Neural-network predictions for known or invented materials (not simulated directly)

Task: estimate the ML-r²SCAN+U result for TaSb(PO4)3 in R3c.
Answer: hydrostatic bulk modulus 72 GPa

Q: What does ML-r2SCAN give for Zn7Ga6Co2Ag3Pd5 in I4mm?
A: The hydrostatic bulk modulus is 127 GPa.

Q: What does ML-r2SCAN give for CdAsO3 in P2_1/c?
A: The hydrostatic bulk modulus is 50 GPa.

Task: estimate the ML-r2SCAN result for PdTeSe2 in P2/c.
Answer: hydrostatic bulk modulus 44 GPa